CaMnF6 (calcium manganese fluoride) (No. 148) was studied in ML-r2SCAN+U (remark: without LO-TO splitting), where its highest-frequency Γ mode without LO–TO splitting equals 645 1/cm.
Within ML-r2SCAN+rVV10, a (01-18)-oriented surface of CdCuS2 (cadmium copper sulfide) (No. 160) is found to have a specific surface energy of 0.54 J/m^2.